CsSc(SeO3)2 (P1)
functional: ML-r²SCAN+rVV10
energy offset between the first and second valence bands: 0.245 eV

N22F42 (P-1, no. 2)
functional: ML-r²SCAN+rVV10
energy offset between the first and second valence bands: 0.015 eV

C18H16N2O4 (P63/mmc, no. 194)
functional: ML-r²SCAN+rVV10
energy offset between the first and second valence bands: 0.003 eV

K4MnAs2S8 (Immm, no. 71)
functional: ML-r²SCAN+rVV10
energy offset between the first and second valence bands: 0.022 eV

Ga3Bi3O10 (P21/c, no. 14)
functional: ML-r²SCAN+rVV10
energy offset between the first and second valence bands: 0.000 eV

K2(H3PCl4)(SeCl4) (Pc, no. 7)
functional: ML-r²SCAN
energy offset between the first and second valence bands: 0.005 eV

VMoO5F (P1, no. 1)
functional: ML-r²SCAN+rVV10
energy offset between the first and second valence bands: 0.117 eV

Cs2MgP2S6 (P21/c)
functional: ML-r²SCAN+rVV10
energy offset between the first and second valence bands: 0.003 eV

Ag4SiP8 (I41/a, no. 88)
functional: ML-r²SCAN
energy offset between the first and second valence bands: 0.032 eV

ZrZn6Pb6O20 (P4322, no. 95)
functional: ML-r²SCAN
energy offset between the first and second valence bands: 0.000 eV

Sr8Ti4SiGe3N16 (R-3m)
functional: ML-r²SCAN
energy offset between the first and second valence bands: 0.005 eV

Ba4SnS5 (Pc, no. 7)
functional: ML-r²SCAN+rVV10
energy offset between the first and second valence bands: 0.394 eV